## ScZrCu₂P₃ [P2₁/m], (102) surface
ML-r²SCAN results
surface energy per unit area: 0.83 J/m²